Estimated by a model fitted to DFT

compound & case & functional & remark & result \\
\hline
monoclinic O2Zr & pair made of a Sb substitutional on Zr and an Y substitutional on Zr & ML-predicted DFT-HSE06 & shallow levels aren't counted & transition level above valence band (0/-2) 3.76 eV \\
MgO & diffusion of the Cu_Mg-v_Mg complex, 1- charge state & ML-DFT-HSE06 & - & migration barrier 2.19 eV \\